Estimated by a model fitted to DFT

Task: estimate the ML-HSE06 result for O substituting for N adjacent to interstitial Cr in bulk hexagonal BN.
Answer: binding energy (positive if they attract) (O_N(0) + Cr_i(0) → O_N–Cr_i(0)) 1.91 eV

Q: What does ML-predicted r2SCAN give for Mg on C moving with a neighbouring V_C with charge +2 in 4H-SiC?
A: The migration enthalpy is 4.86 eV.

Q: What does ML-predicted HSE06 give for interstitial nitrogen beside interstitial copper in diamond cubic Si (space group Fd-3m)?
A: The neutral binding energy is 1.65 eV.

Task: estimate the ML-estimated HSE06 result for K substituting for In beside C on the P site in zinc-blende InP (remark: shallow levels aren't counted).
Answer: thermodynamic -2/-3 level above the valence band 1.21 eV

Q: What does surrogate r2SCAN give for mobile interstitial Zr, q = +4 in zinc-blende ZnS?
A: The rate-limiting migration barrier is 1.74 eV.

Task: estimate the ML-predicted HSE06 result for interstitial platinum diffusion in Cu2O (space group Pn-3m) (cuprite, charge +1).
Answer: long-range migration barrier 0.77 eV

Q: What does ML-predicted HSE06 give for the P_Ge-Ti_Ge pair in diamond-cubic Ge?
A: The neutral-state association energy is 0.24 eV.

Task: estimate the surrogate HSE06 result for S substituting for O next to a vacant Al site in rhombohedral LaAlO3 (remark: shallow levels aren't counted).
Answer: ε(+1/-1) above the valence band maximum 2.05 eV

Task: estimate the ML-HSE06 result for interstitial Ni beside interstitial Cl in HfSiO4 (space group I41/amd) (remark: shallow levels aren't counted).
Answer: ε(-1/-3) − E_V 6.79 eV

Q: What does ML-estimated HSE06 give for the Sn interstitial carrying total charge +2 in LiTaO3 (rhombohedral)?
A: The kinetic barrier to long-range diffusion is 1.73 eV.

Task: estimate the estimated HSE06 result for Si occupying one Al site and the Sn_Al substitutional defect side by side in α-Al2O3 (space group R-3c).
Answer: binding energy (Fermi level at mid-gap) -0.4 eV

Q: What does estimated HSE06 give for B substituting for Sc with the F_O substitutional defect as its nearest neighbour in cubic Sc2O3?
A: The fixed-charge binding energy for B_Sc(-1) + F_O(0) → B_Sc–F_O(-1) is 1.35 eV.

Task: estimate the ML-estimated HSE06 result for Li on Zr's site next to Mo on Zr's site in monoclinic ZrO2.
Answer: complex binding energy for total charge -4 -0.43 eV

Q: What does estimated HSE06 give for a complex of the La-on-Hf substitution and F on the O sublattice at nearest-neighbour separation in monoclinic HfO2?
A: The binding energy for E_F pinned at the conduction band's bottom is 0.54 eV.

Task: estimate the ML-estimated HSE06 result for phosphorus at a silicon site paired with tin at a silicon site in beta-Si3N4 (space group P63/m).
Answer: fixed-charge binding energy (q = -3) -0.05 eV

Task: estimate the ML-estimated HSE06 result for La replacing a Ga atom beside Cd in place of one Ga atom in wurtzite GaN.
Answer: binding energy for Cd_Ga(0) + La_Ga(0) → Cd_Ga–La_Ga(0) 0.33 eV

Task: estimate the estimated HSE06 result for the first-neighbour pair formed by K at an interstitial site and one Fe atom in place of a host Si atom in α-quartz SiO2.
Answer: binding energy when E_F lies at the valence band's top -0.56 eV

Q: What does ML-HSE06 give for a C_Sr substitution next to Te substituting for O in tetragonal SrTiO3?
A: The binding energy with the Fermi level at the host's own trapped hole's level is 1.21 eV.

Task: estimate the surrogate HSE06 result for the nearest-neighbour configuration of Mg occupying one Al site and a single K interstitial in wurtzite AlN (remark: shallow levels aren't counted).
Answer: transition level above valence band (+1/0) 0.26 eV

Task: estimate the surrogate HSE06 result for a nearest-neighbor pair of the germanium vacancy and calcium at a silicon site in zinc-blende SiGe (space group F-43m) (an ordered alloy).
Answer: binding energy (positive if they attract) (Fermi level at the valence band's top) 2.54 eV

Q: What does estimated DFT-HSE06 give for substitutional tungsten on the molybdenum site adjacent to a vanadium interstitial defect in molybdenite (MoS2) (space group #194)?
A: The binding energy for Fermi level at the conduction band minimum (positive = bound) is 0.06 eV.

Task: estimate the ML-estimated HSE06 result for a complex of Na replacing a Ga atom and a vacancy on the Ga site in InGaZnO4 (space group P2/m) (an ordered alloy).
Answer: pair binding energy at total charge -5 -1.85 eV

Task: estimate the ML-predicted HSE06 result for a single C atom replacing Ga immediately neighbouring one Cd atom in place of a host Ga atom in zinc-blende GaP (remark: shallow levels aren't counted).
Answer: transition level below conduction band (0/-1) 0.31 eV

Task: estimate the ML-predicted r2SCAN result for Cu interstitial, q = -1 in BAs (space group F-43m) (zinc-blende).
Answer: migration energy 1.19 eV